{"compound": "Lu2CCl2 (2L)", "method": "ML-r²SCAN+rVV10", "remark": "this method failed a lab check", "W_sep [J m-2]": 0.236}
{"compound": "Sn(100) contact to 1L Bi2Se3", "method": "ML-r²SCAN+rVV10", "work per unit area to rigidly separate the interface [J m-2]": 0.40}
{"compound": "Ba2Pt3Te", "space_group": "Pmm2", "method": "ML-DFT (r2SCAN)", "ΔHf [eV/atom]": -1.01}
{"compound": "SrN2O6(100) on top of hexagonal GaN(0001)A", "method": "ML-r²SCAN+rVV10", "remark": "this method failed a lab check", "ideal work of separation [J m-2]": 1.27}
{"compound": "CaLa2Si2O7F2", "space_group": "P-1", "system": "(001) surface, from the bulk band edges", "method": "ML-hybrid DFT (HSE06)", "valence band maximum below the vacuum level [eV]": 7.50}
{"compound": "amorphous Si63C17Ge15Ba5 oxide", "method": "ML-r²SCAN+rVV10", "remark": "a learned potential made the glass", "gravimetric density [g/cm³]": 2.71}
{"compound": "PdAu5Zn2", "space_group": "Pbam, No. 55", "method": "ML-DFT (r2SCAN)", "B0 [GPa]": 150}
{"compound": "Ba3Sc2O5Se", "space_group": "P4/mmm, No. 123", "method": "ML-DFT (r2SCAN)", "electronic dielectric constant": 4.58}
{"compound": "film of RbO(011) on NaPrS2(0001) [R-3m]", "method": "ML-r²SCAN+rVV10 with HSE06 band edges", "remark": "4f levels left out", "valence band offset Ev(RbO) − Ev(NaPrS2) [eV]": 0.98}
{"compound": "film of BeSe(111)A on Bi2Se3(0001)", "method": "ML-r²SCAN+rVV10 with HSE06 band edges", "valence band offset Ev(BeSe) − Ev(Bi2Se3) [eV]": 0.52}
{"compound": "Ti4CoIn3", "space_group": "P4/mmm", "method": "ML-DFT (r2SCAN)", "bare plasma frequency ωpl [eV]": 2.69}
{"compound": "TaC(100) contact to 1L BiOCl", "method": "ML-r²SCAN+rVV10", "work per unit area to rigidly separate the interface [J m-2]": 0.48}
{"compound": "amorphous Ga12As8Te80", "method": "an ML model of a learned potential", "specific mass [g/cm³]": 5.55}
{"compound": "film of TiAl(101) on BaWO4(101)", "method": "ML-r²SCAN+rVV10 with HSE06 band edges", "electron Schottky barrier [eV]": 1.33}
{"compound": "solid solution of bismuth in ruthenium at a temperature of 500 K", "method": "ML-DFT (r2SCAN)", "free energy of grain boundary segregation [eV]": -1.06}
{"compound": "R-3m Ba3V2O8(0001) on R-3c Ga2O3(10-11), fit 2", "method": "ML-r²SCAN+rVV10 with HSE06 band edges", "valence band offset Ev(Ba3V2O8) − Ev(Ga2O3) [eV]": 2.37}
{"compound": "KNaHfZrSeS4", "space_group": "P-1, No. 2", "method": "ML-DFT (r2SCAN)", "conduction-band effective mass [m₀]": 0.90}
{"compound": "LaIr2AlP", "space_group": "P4/nmm, No. 129", "method": "ML-DFT (r2SCAN)", "shear modulus of elasticity [GPa]": 64}
{"compound": "K3BaAgP2", "space_group": "P4bm, No. 100", "method": "ML-DFT (r2SCAN)", "B0 [GPa]": 23.3}
{"compound": "(0001) Sr5As2S2 surface", "space_group": "R-3m, No. 166", "method": "ML-DFT (r2SCAN)", "surface energy per unit area [J m-2]": 0.53}
{"compound": "K2Pd2US4", "space_group": "C2/m, No. 12", "system": "V_S⁰, S-rich", "method": "ML-DFT (r2SCAN)", "defect formation enthalpy ΔHf [eV]": 2.54}
{"compound": "BiAl3O6", "space_group": "P4_332, No. 212", "method": "ML-DFT (r2SCAN)", "electronic dielectric constant": 4.13}
{"compound": "FeAsO2F2", "space_group": "C2/c, No. 15", "method": "ML-hybrid DFT (HSE06)", "electronic dielectric constant": 3.73}
{"compound": "1:2 ordered perovskite barium zinc tantalate", "system": "V_Ta", "method": "ML-r²SCAN with HSE06 band edges", "remark": "further charges may be stable", "acceptor ionization energy (0/-1) [eV]": 1.68}